# Output of a DFT surrogate for materials that may not exist (not first-principles results)

formula, symmetry, method, result
CsKI₃, P1̄, ML-r²SCAN + SOC, spin-orbit-induced spin splitting in the valence band 0.00 meV
Ga₆Al₂In, C2/m, ML-r2SCAN, minimum plasma energy ħω_p 7.15 eV